# Neural-network predictions for real and hypothetical materials

tetragonal AgCuHgSiSe₄ in I-4, Ba_Ag defect / ML-r2SCAN with HSE06 band edges (remark: further charges may be stable) / (0/+) donor level above the valence band 0.83 eV
Cu2CdSiSe4 in Pmn21, Tb on Cd's site / ML-r2SCAN with HSE06 band edges (remark: further charges may be stable; 4f levels left out) / (0/+) donor level above the valence band 1.56 eV
tetragonal Hf₃GeO₈ in I-42m, Ta_Hf defect / ML-HSE06 hybrid DFT (remark: further charges may be stable) / (0/+) donor level above the valence band 4.41 eV
Ra3SbN in P63/mmc, interstitial N / ML-HSE06 hybrid DFT (remark: further charges may be stable) / (0/+) donor level above the valence band 0.62 eV